{"formula": "trigonal Na2Pt3SnSe6", "sg": "P-3m1", "xc": "ML-r2SCAN shifted to the HSE06 gap", "direct absorption coefficient at 589 nm [per μm]": 10.7}
{"formula": "triclinic Sc3ZnCrTeO10", "sg": "P1", "xc": "ML-r2SCAN shifted to the HSE06 gap", "direct absorption coefficient at 589 nm [per μm]": 0.0}
{"formula": "triclinic N20Mg14Se2", "sg": "P-1", "xc": "ML-r2SCAN+rVV10 shifted to the HSE06 gap", "direct absorption coefficient at 589 nm [per μm]": 0.1}
{"formula": "orthorhombic LuSI", "sg": "Pmmn", "xc": "ML-r2SCAN+rVV10 shifted to the HSE06 gap", "direct absorption coefficient at 589 nm [per μm]": 0.0}
{"formula": "CsTbMnS3", "sg": "Cmcm", "xc": "ML-r2SCAN+rVV10 shifted to the HSE06 gap", "direct absorption coefficient at 589 nm [per μm]": 0.0}
{"formula": "trigonal Ac2SeO2Br", "sg": "P3_2", "xc": "ML-r2SCAN shifted to the HSE06 gap", "direct absorption coefficient at 589 nm [per μm]": 0.0}
{"formula": "cubic ordered Ba0.5Sr1.5MgSeO6", "sg": "Fm-3m", "xc": "ML-r2SCAN shifted to the HSE06 gap", "direct absorption coefficient at 589 nm [per μm]": 0.0}
{"formula": "triclinic BaTm2(TeO6)(O2)", "sg": "P-1", "xc": "ML-r2SCAN shifted to the HSE06 gap", "direct absorption coefficient at 589 nm [per μm]": 0.0}
{"formula": "monoclinic YTa(AsO4)2(SO4)", "sg": "Cc", "xc": "ML-r2SCAN shifted to the HSE06 gap", "direct absorption coefficient at 589 nm [per μm]": 0.0}
{"formula": "Rb2CaNiF6", "sg": "Fm-3m", "xc": "ML-r2SCAN+U shifted to the HSE06 gap", "direct absorption coefficient at 589 nm [per μm]": 0.0}
{"formula": "TaON", "sg": "P21/c", "xc": "ML-r2SCAN shifted to the HSE06 gap", "direct absorption coefficient at 589 nm [per μm]": 0.0}
{"formula": "KAlSi2S6", "sg": "I4/mcm", "xc": "ML-r2SCAN+rVV10 shifted to the HSE06 gap", "direct absorption coefficient at 589 nm [per μm]": 0.0}
{"formula": "HfSnSe4", "sg": "Cmmm", "xc": "ML-r2SCAN shifted to the HSE06 gap", "direct absorption coefficient at 589 nm [per μm]": 12.6}
{"formula": "orthorhombic BaHfSe3", "sg": "Pnma", "xc": "ML-r2SCAN shifted to the HSE06 gap", "direct absorption coefficient at 589 nm [per μm]": 5.9}
{"formula": "hexagonal Pr2Si3SnSe2O15", "sg": "P6_3", "xc": "ML-r2SCAN shifted to the HSE06 gap", "direct absorption coefficient at 589 nm [per μm]": 0.0}
{"formula": "trigonal NaTlBaCl6", "sg": "P312", "xc": "ML-r2SCAN+rVV10 shifted to the HSE06 gap", "direct absorption coefficient at 589 nm [per μm]": 0.0}
{"formula": "C6H14N4O8W2", "sg": "Cc", "xc": "ML-r2SCAN+rVV10 shifted to the HSE06 gap", "direct absorption coefficient at 589 nm [per μm]": 0.0}
{"formula": "BaAg2HfF8", "sg": "P2/m", "xc": "ML-r2SCAN shifted to the HSE06 gap", "direct absorption coefficient at 589 nm [per μm]": 0.0}
{"formula": "monoclinic Ca3BAs2P", "sg": "P2_1/c", "xc": "ML-r2SCAN+rVV10 shifted to the HSE06 gap", "direct absorption coefficient at 589 nm [per μm]": 4.2}
{"formula": "orthorhombic BaTeS3", "sg": "Pnma", "xc": "ML-r2SCAN+rVV10 shifted to the HSE06 gap", "direct absorption coefficient at 589 nm [per μm]": 0.0}
{"formula": "orthorhombic H19C15S5N5", "sg": "Fdd2", "xc": "ML-r2SCAN+rVV10 shifted to the HSE06 gap", "direct absorption coefficient at 589 nm [per μm]": 0.0}
{"formula": "monoclinic CaGa6Se10", "sg": "C2", "xc": "ML-r2SCAN+rVV10 shifted to the HSE06 gap", "direct absorption coefficient at 589 nm [per μm]": 0.0}
{"formula": "rhombohedral Co2CuO4", "sg": "R-3", "xc": "ML-r2SCAN shifted to the HSE06 gap", "direct absorption coefficient at 589 nm [per μm]": 0.0}
{"formula": "monoclinic La2BiV3O12", "sg": "C2/c", "xc": "ML-r2SCAN shifted to the HSE06 gap", "direct absorption coefficient at 589 nm [per μm]": 0.0}
{"formula": "orthorhombic PbMnO4", "sg": "Pbcn", "xc": "ML-r2SCAN+U shifted to the HSE06 gap", "direct absorption coefficient at 589 nm [per μm]": 0.1}
{"formula": "Ag2Y2TiS6", "sg": "P-31m", "xc": "ML-r2SCAN shifted to the HSE06 gap", "direct absorption coefficient at 589 nm [per μm]": 12.6}
{"formula": "Sr4BiSbI2", "sg": "P-1", "xc": "ML-r2SCAN shifted to the HSE06 gap + SOC", "direct absorption coefficient at 589 nm [per μm]": 9.5}
{"formula": "rhombohedral K3AuO2", "sg": "R-3c", "xc": "ML-r2SCAN+rVV10 shifted to the HSE06 gap", "direct absorption coefficient at 589 nm [per μm]": 0.0}
{"formula": "tetragonal RaCdF4", "sg": "P4/nmm", "xc": "ML-r2SCAN+rVV10 shifted to the HSE06 gap", "direct absorption coefficient at 589 nm [per μm]": 0.0}
{"formula": "monoclinic Na4ZnO3", "sg": "Cc", "xc": "ML-r2SCAN shifted to the HSE06 gap", "direct absorption coefficient at 589 nm [per μm]": 0.0}
{"formula": "Sr4RhNBr2", "sg": "P2/m", "xc": "ML-r2SCAN+rVV10 shifted to the HSE06 gap", "direct absorption coefficient at 589 nm [per μm]": 14.6}
{"formula": "monoclinic Tl3GdY2Se6", "sg": "C2/m", "xc": "ML-r2SCAN+rVV10 shifted to the HSE06 gap", "direct absorption coefficient at 589 nm [per μm]": 0.0}